ML estimates (not first-principles results):

compound, space group, functional, electron DOS mass mde [m0]
CsRb5BaSi8O20, "Cm, monoclinic", ML-r²SCAN, 0.48